At the ML-DFT (r2SCAN) level, CsBiTi₂O₆ (Amm2, #38) shows a formation energy per atom of -2.66 eV/atom.
At the ML-DFT (r2SCAN) level, Ir in dilute solid solution in scandium (P6₃/mmc, #194) shows an enthalpy of solution from the pure element of -1.42 eV.
At the ML-DFT (r2SCAN) level, the Sr₂Ca₃Si₂N₆(111̄) surface (C2/m, #12) shows an ionization potential (IP) of 2.37 eV.
At the ML-r2SCAN+rVV10 level, an orthorhombic RuAl₂(111)/hexagonal AlN(101̄0) junction, fit 4 (remark: this method failed a lab check) shows an interfacial work of separation of 2.21 J m-2.
According to ML-r2SCAN+U, ZnCo₃Fe₈O₁₆ (R3m, #160) has a compression modulus of 184 GPa.
According to ML-hybrid DFT (HSE06), NaAg₂PaCl₈ (P2/m, #10) has a predicted E_gap of 2.13 eV.
At the ML-DFT (r2SCAN) level, the (11-23) surface of Y4MnGa2Pd2 (P63/mmc) shows a surface formation energy of 1.30 J m-2.
At the ML-r2SCAN+rVV10 level, Hf₂CoIn (C2/m, #12) shows a shear elastic modulus of 53 GPa.
At the ML model of a dielectric-dependent hybrid + SOC level, the β-Al₀.₇₅Ga₁.₂₅O₃–β-Al₀.₅In₀.₂₅Ga₁.₂₅O₃ heterointerface on β-Ga₂O₃(001) (remark: this method failed a lab check) shows a barrier height for electrons going from β-Al₀.₇₅Ga₁.₂₅O₃ to β-Al₀.₅In₀.₂₅Ga₁.₂₅O₃ of -0.44 eV.
According to ML-DFT (r2SCAN), Hf₈Cu₅Pb₂ (P4₂/mnm, #136) has an unscreened plasma frequency of 1.97 eV.
According to ML-r2SCAN+rVV10, the Fe(OH)₂ homobilayer (remark: this method failed a lab check) has a work of adhesion of 0.590 J m-2.
At the ML-DFT (r2SCAN) level, amorphous Co80Nb12W8 (remark: a learned potential made the glass; the modulus is about 15% above a fully relaxed glass's) shows a Young's modulus (Y) of 166 GPa.
At the ML-r2SCAN with HSE06's shift level, glassy Sc₀.₅₂La₀.₄₈O₁.₅ (remark: a learned potential made the glass; this method failed a lab check) shows a predicted E_Tauc of 5.22 eV.
According to ML-r2SCAN+rVV10 with HSE06 band edges, a tetragonal CoPt(001)/4H SiC(0001)A stack (remark: this method failed a lab check) has an n-type Schottky barrier of 1.76 eV.
According to ML-DFT (r2SCAN), Pt3Sb on amorphous ZrO2 (remark: a learned potential made the glass; this method failed a lab check) has an effective work function of 4.85 eV.
At the ML-r2SCAN+rVV10 with HSE06 band edges level, a cubic ZrN(100)/rhombohedral Ga₇Te₁₀(011̄2) stack (remark: this method failed a lab check) shows an n-type Schottky barrier of 0.84 eV.